These calculated values have been blurred a little, so none is exact.

For the reversible work per unit area to separate the interface into two free surfaces of a Pb(111)/NaCl(110) stack (remark: this method failed a lab check: a work of adhesion's change between two substrates), approximate r2SCAN+rVV10 yields about 0.12 J m⁻².
Density functional theory with approximate r2SCAN+rVV10 puts the work per unit area to separate the interface into two free surfaces for the Pbcn Mo₂C(101)/P4₁2₁2 Ti₅Si₄(100) interface at 5.47 J m⁻².
For the work per unit area to separate the interface into two free surfaces for the Fm-3m HoAs(100)/Pmn2₁ WTe₂(001) interface, the approximate r2SCAN+rVV10 value is 0.69 J m⁻².
With exchange and correlation described by approximate r2SCAN+rVV10, the work per unit area to separate the interface into two free surfaces for Pm-3m HfRu(100) on I4/mcm Ir3Si(001) is 5.68 J m⁻².
The approximate r2SCAN+rVV10 work per unit area to separate the interface into two free surfaces for the Fm-3m HfN(100)/Pm-3m TmTl(100) interface is about 2.4 J m⁻².
Method: approximate r2SCAN+rVV10; property: work per unit area to separate the interface into two free surfaces; structure: the P-3m1 NiTe₂(0001)/P-1 HfZrO₄(101) [baddeleyite (-101)] interface (remark: this method failed a lab check: work of separation); value: 0.71 J m⁻².
Approximate r2SCAN+rVV10 | Pn-3m SiC2N4(100) on R-3m KLuS2(0001) | work per unit area to separate the interface into two free surfaces | about 0.90 J m⁻²
We consider Fm-3m ScSb(100) on P21/c HfO2(10-1) (remark: this method failed a lab check: work of separation), for which the approximate r2SCAN+rVV10 work per unit area to separate the interface into two free surfaces is about 1.2 J m⁻².
Density functional theory with approximate r2SCAN+rVV10 puts the work per unit area to separate the interface into two free surfaces for the P2₁/c SrNb₂O₆(010)/Fm-3m PbTe(110) interface at 0.61 J m⁻².
[approximate r2SCAN+rVV10] The reversible work per unit area to separate the interface into two free surfaces for La(001) on Ta2C(0001) (anti-CdI2 structure) is about 2.66 J m⁻².
